| compound | space group | theory | permittivity at 633 nm (ε2) |
|---|---|---|---|
| YSc2Al11Pd2Rh4 | Imm2 | ML-DFT (r2SCAN) | 16.3 |
| tetragonal SrInPd5As2 | P4/mmm | ML-DFT (r2SCAN) | 17.0 |
| tetragonal FeNi6Zn | P4/mmm | ML-DFT (r2SCAN) | 28.7 |
| hexagonal Sc3RhNiCa3P | P-6 | ML-DFT (r2SCAN) | 13.4 |
| rhombohedral CaY3Ir8 | R3m | ML-DFT (r2SCAN) | 37.2 |
| tetragonal LiPd9Ga2 | P4/mmm | ML-DFT (r2SCAN) | 24.9 |
| monoclinic Mg2GaGe | P2_1/m | ML-DFT (r2SCAN) | 24.4 |
| tetragonal Ta2Ti4Re3Si3W | I4/mmm | ML-DFT (r2SCAN) | 26.2 |
| Nb6RuAg | Pm-3 | ML-DFT (r2SCAN) | 35.7 |
| tetragonal ZnCu5Al2 | P4/mmm | ML-DFT (r2SCAN) | 3.4 |
| NbCr2Si | Fm-3m | ML-DFT (r2SCAN) | 26.9 |
| orthorhombic SnMn2CSe | Cmcm | ML-DFT (r2SCAN) | 17.5 |
| orthorhombic Pt6AgAu5 | Cmmm | ML-DFT (r2SCAN) | 17.5 |
| tetragonal La2Cu3AlSi4 | P-4m2 | ML-DFT (r2SCAN) | 22.6 |
| tetragonal Sc2Ti2N3 | I4/m | ML-DFT (r2SCAN) | 13.4 |
| monoclinic Sc2Ir5AlB2 | Pc | ML-DFT (r2SCAN) | 21.3 |
| tetragonal Pd4Rh4Ge | I4/mmm | ML-DFT (r2SCAN) | 24.9 |
| hexagonal Sr3Ca3Sc16Ag3Au3 | P-6m2 | ML-DFT (r2SCAN) | 13.5 |
| orthorhombic ZrPd6Cu5 | Cmmm | ML-DFT (r2SCAN) | 26.0 |
| rhombohedral Ti2V4InGe4C2 | R-3m | ML-DFT (r2SCAN) | 20.7 |
| orthorhombic HfVSi2P2 | Immm | ML-DFT (r2SCAN) | 16.9 |
| trigonal PdNi6Zn2 | P-3 | ML-DFT (r2SCAN) | 18.9 |
| trigonal Mg10Al6FeNi8Sn2 | P3 | ML-DFT (r2SCAN) | 20.0 |
| orthorhombic Y2TiIn3 | Pmm2 | ML-DFT (r2SCAN) | 19.9 |